Q: What does ML-DFT (r2SCAN) give for orthorhombic Hf3Nb19Ga4As2Pd3 [Pnma, No. 62]?
A: The stiffness matrix element C66 is 72 GPa.

Q: What does ML-DFT (r2SCAN) give for tetragonal Ti2Te9Al [P4/mmm, No. 123]?
A: The stiffness matrix element C66 is 28 GPa.